{"formula": "SrHfO3", "sg": "Pnma", "case": "O vacancy migration, ion charge: -2, path: the easiest", "xc": "ML-r²SCAN on a learned potential's paths", "migration barrier [eV]": 0.61}
{"formula": "Sr6Zr2Ta3Mn3O22", "sg": "Pmn2_1", "xc": "ML-HSE06", "electronic permittivity": 4.50}